NaBr(100)/InGa3N4(010) [wurtzite (11-20)] junction by ML-r2SCAN+rVV10 with HSE06 band edges → VBO (NaBr relative to InGa3N4) -1.80 eV
hexagonal Ca5Cr3O12Cl (P6_3) by ML-r2SCAN+U → electron effective mass 13.4 m0